Calculated results with some random noise added

{"formula": "hafnon, HfSiO4", "case": "substitutional Y on the Hf site adjacent to one Al atom in place of a host Si atom", "xc": "approximate HSE06", "remark": "the host may rearrange around Al_Si–Y_Hf(+1)", "binding energy (positive if they attract) (Al_Si(+1) + Y_Hf(0) → Al_Si–Y_Hf(+1)) [eV]": -0.14}
{"formula": "cubic Y2O3", "sg": "Ia-3", "case": "Ca on Y's site next to Ge on Y's site", "xc": "approximate HSE06", "fixed-charge binding energy (q = 0) [eV]": 0.51}
{"formula": "monoclinic HfO2", "case": "F on O's site next to Nb on Hf's site", "xc": "approximate HSE06", "binding energy (attraction positive) for F_O(+1) + Nb_Hf(+1) → F_O–Nb_Hf(+2) [eV]": -0.22}
{"formula": "α-Al2O3", "case": "F on the O site paired with Zr replacing an Al atom", "xc": "approximate HSE06", "binding energy for F_O(+1) + Zr_Al(0) → F_O–Zr_Al(+1) [eV]": 0.5}